Estimates, from a fitted model

For each compound: ML-estimated bulk modulus K [GPa]; ML-estimated shear modulus [gigapascals]
AlAgPt3O8 | 163 58
Cr2AlB | 176 127
Ga2Si2Te7Se5 | 24.8 14.1
CsGa0.75Fe0.25Br4 | 12.1 5.8
Nb0.79Mo0.21 | 188 45.0
P4H4BrNO6 | 18.3 11.1
K3NbS4 | 19.2 8.3
Ti0.7Hf0.3N0.98 | 288 182